Surrogate-model predictions

cubic Pd(111) on orthorhombic GeAsSe(001) by ML-estimated r2SCAN+rVV10 (remark: this method failed a lab check: work of separation) => work of separation 1.59 J/m²
cubic PrCd(100) on cubic NiSi2(111) by ML-estimated r2SCAN+rVV10 => work of separation 2.8 J/m²